Neural-network predictions for known or invented materials (not first-principles results):

Crystal; Theory; Remark; Static relative permittivity ε_r
amorphous Si80Al20 at 2.586 g/cm³; ML-DFT (r2SCAN); a learned potential made the glass; 18.7
82.4SiO₂–13.5Al₂O₃–4.1P₂O₅ glass (mol%); ML-DFT (r2SCAN); a learned potential made the glass; 4.31
65.8WO₃–19.5B₂O₃–14.8P₂O₅ glass (mol%); ML-DFT (r2SCAN); a learned potential made the glass; 7.50
70.2SnO₂–11.7In₂O₃–12.9BaO–5.3Al₂O₃ glass (mol%); ML-DFT (r2SCAN); a learned potential made the glass; 14.1
Si₁₃S₈₇ glass; ML-DFT (r2SCAN); a learned potential made the glass; 4.53
27.4La₂O₃–44.6SiO₂–28PbO glass (mol%); ML-DFT (r2SCAN); a learned potential made the glass; 16.9
36.5Al₂O₃–41.3SiO₂–11.9Ta₂O₅–10.3B₂O₃ glass (mol%); ML-DFT (r2SCAN); a learned potential made the glass; 6.93
As₁₂Se₈₈ glass; ML-DFT (r2SCAN); a learned potential made the glass; 8.9
amorphous Si77Al14Sr9 oxynitride with 43% N; ML-DFT (r2SCAN); a learned potential made the glass; 7.40
Sb₄₇Si₃₃Te₁₃S₇ glass; ML-DFT (r2SCAN); a learned potential made the glass; 25.1
amorphous Cu95Hf5 oxide; ML-DFT (r2SCAN); a learned potential made the glass; 14.1
39In₂O₃–27Ga₂O₃–25Bi₂O₃–9Ta₂O₅ glass (mol%); ML-DFT (r2SCAN); a learned potential made the glass; 18.6
amorphous Al48Zr35Ni17 oxide; ML-DFT (r2SCAN); a learned potential made the glass; 14.6
70.5SnO₂–17.6ZnO–8.3MgO–3.6Nb₂O₅ glass (mol%); ML-DFT (r2SCAN); a learned potential made the glass; 15.0
amorphous Si81Nb19 oxide; ML-DFT (r2SCAN); a learned potential made the glass; 5.16
Sb₂₃As₇Se₇₀ glass; ML-DFT (r2SCAN); a learned potential made the glass; 19.9